Properties predicted by machine learning for known or invented materials (not simulated directly):

triclinic C₁₀H₂₂ (P-1) by ML-DFT-r2SCAN => electronic dielectric constant 2.41
beta-NaAlO₂ by ML-DFT-r2SCAN => high-frequency dielectric constant ε_∞ (r2SCAN) 2.49
tetragonal KLaTe₄ (P4/nbm) by ML-DFT-r2SCAN => high-frequency dielectric constant ε_∞ (r2SCAN) 8.3
TlAlAs2 (P-4m2) by ML-r2SCAN and r2SCAN+rVV10 => electronic dielectric constant 12.7
trigonal Al₂MoO₆ (P321) by ML-PBE0 => electronic dielectric constant 4.57
SnNb2O7 (Pnma) by ML-DFT-HSE06 => electronic dielectric constant 4.40
Ba9Ra3Ac2La6F48 (P21/c) by ML-DFT-r2SCAN => electronic dielectric constant 2.45
GeS2 (I-42d) by ML-DFT-r2SCAN => electronic dielectric constant 5.30
orthorhombic K₂SnP₂ (Ibam) by ML-r2SCAN and r2SCAN+rVV10 => electronic dielectric constant 5.47
tetragonal Li₂CdTiO₄ (I-4m2) by ML-DFT-HSE06 => electronic dielectric constant 4.62
tetragonal LiTmO₂ (I4₁/amd) by ML-DFT-r2SCAN => high-frequency dielectric constant ε_∞ (r2SCAN) 3.58
Sr2Y2O5 (Ima2) by ML-DFT-HSE06 => electronic dielectric constant 3.36
trigonal GeSeS (P-3m1) by ML-DFT-r2SCAN => high-frequency dielectric constant ε_∞ (r2SCAN) 8.2
SrCaSe2 (P4/mmm) by ML-HSE06, on the structure from r2SCAN+rVV10 => HSE06 electronic dielectric constant 4.84
rhombohedral CsLi₆BiO₆ (R-3m) by ML-DFT-r2SCAN => electronic dielectric constant 3.52
TiNi4Ge4SO13 (R3) by ML-DFT-HSE06 => electronic dielectric constant 3.89
monoclinic YCu₃Al₂O₆ (C2/m) by ML-HSE06, on the structure from r2SCAN+U => electronic dielectric constant 4.52
orthorhombic EuBi₂O₄Cl (Cmme) by ML-DFT-HSE06 => electronic dielectric constant 4.83
orthorhombic Mg₂OSe (Pmn2₁) by ML-r2SCAN and r2SCAN+rVV10 => electronic dielectric constant 4.08
ZnSO4 (I-4) by ML-DFT-r2SCAN => electronic dielectric constant 2.26
HfMoO5 (C2/c) by ML-DFT-HSE06 => electronic dielectric constant 3.58
orthorhombic Zr₂ON₂ (Ibca) by ML-DFT-r2SCAN => high-frequency dielectric constant ε_∞ (r2SCAN) 7.05
tetragonal YBi₂O₄Cl (P4/mmm) by ML-DFT-r2SCAN => high-frequency dielectric constant ε_∞ (r2SCAN) 5.07
monoclinic MgGdF₅ (C2/c) by ML-DFT-r2SCAN => high-frequency dielectric constant ε_∞ (r2SCAN) 2.23